Calculated results with some random noise added

crystal & space group & case & functional & remark & result \\
\hline
wurtzite GaN & - & S on N's site next to interstitial N & approximate HSE06 & the host may rearrange around S_N–N_i(+2) & fixed-charge binding energy for S_N(+1) + N_i(+1) → S_N–N_i(+2) -3.15 eV \\
β-Ga2O3 & - & Fe on Ga's site next to N on O's site & approximate HSE06 & - & association energy for Fe_Ga(0) + N_O(+1) → Fe_Ga–N_O(+1) -0.22 eV \\
monoclinic HfO2 & P21/c & Y on Hf's site next to Y on Hf's site & approximate HSE06 & the host may rearrange around Y_Hf–Y_Hf(+1); the host may rearrange around Y_Hf(+1) & fixed-charge binding energy (q = +1) 0.25 eV \\
rutile GeO2 & - & Al occupying one Ge site as a nearest neighbour of a single O vacancy & approximate HSE06 & - & binding energy (positive if they attract) (Al_Ge(-1) + v_O(0) → Al_Ge–v_O(-1)) 0.3 eV \\